Estimates, from a fitted model

Each compound, then its ML-estimated direct gap [eV]
Mo0.95La0.05S2 = 1.60
Ga2HgTe4 = 1.16
Cd3SbN = 0.26
SnSe1.96O0.04 = 1.48
La1.46Bi0.54S3 = 1.81
Im-3 CaBa3Hf4O12 = 5.46
HfSe4Zn2 = 1.51
PBrO = 4.24
Sc3Cd2InSe8 = 1.58
HgSe2 = 1.24
CdGa8GeTe14 = 1.23
Tl3AgSe2 = 0.81
K0.88In0.12S = 3.10
Ca2Si0.05Ge0.95O4 = 5.92
BiTe0.1Se0.9I = 1.24
ZrNF (zirconium nitride fluoride) = 3.60
Zn0.75Cd0.25Te (F-43m, #216) = 1.98
ordered SrSnSe1.5S0.5 = 1.51
K2Sn3SeI18 = 1.38
KEuO2 = 2.88
Cs2AgInCl4.7I1.3 = 2.65
CdSn2H6 = 3.60
Mn2S7 = 2.04
YbGa2O4 = 3.02